Estimates for ideal, clean interfaces

Task: estimate the estimated r2SCAN+rVV10 result for P6/mmm HfB2(0001) on I4/mmm MoSi2(101).
Answer: interfacial work of separation 4.54 J/m2

Task: estimate the estimated r2SCAN+rVV10 result for P63/mmc Re(0001) on Ibam Ba2ZnAs2(010) (remark: this method failed a lab check: work of separation).
Answer: interfacial work of separation 1.38 J/m2

Task: estimate the estimated r2SCAN+rVV10 result for Ti3O(10-10) [P-31c] on a PrMg2(111) [Fd-3m] substrate.
Answer: interfacial work of separation 2.32 J/m2

Task: estimate the estimated r2SCAN+rVV10 result for P-3m1 SrMg2N2(0001) on Fm-3m KCl(100).
Answer: interfacial work of separation 0.27 J/m2

Q: What does estimated r2SCAN+rVV10 give for TaN(10-10) [P-6m2] on an Y2GeO5(10-1) [C2/c] substrate (remark: this method failed a lab check: work of separation)?
A: The interfacial work of separation is 1.06 J/m2.

Q: What does estimated r2SCAN+rVV10 give for the Sb(0001)–aluminium diboride-type YB2(10−11) interface (remark: this method has passed no lab check, and failed one on pairs that react)?
A: The interfacial work of separation is 1.2 J/m2.

Q: What does estimated r2SCAN+rVV10 give for P-3m1 PtSe2(0001) on Pm-3m ThTe(110)?
A: The interfacial work of separation is 1.35 J/m2.

Q: What does estimated r2SCAN+rVV10 give for NbP(101) [I41md] on a La2O2S(0001) [P-3m1] substrate (remark: this method failed a lab check: work of separation)?
A: The interfacial work of separation is 1.3 J/m2.